Neural-network predictions for possibly hypothetical materials (not first-principles results).

We ran ML-HSE06 on GaTb3O6 (Cmc2_1) (remark: 4f levels left out) and found that its predicted E_gap is 5.4 eV. When TiCs2Fr2CN4 (C2/m) is calculated with ML-GW (G0W0@r²SCAN), the predicted E_gap is 3.2 eV. We ran ML-HSE06 on TaPaBaO6 (P-31c) and found that its predicted E_gap is 5.4 eV. We ran ML-HSE06 on ZnCuS2 (P-4m2) and found that its predicted E_gap is 0.0 eV.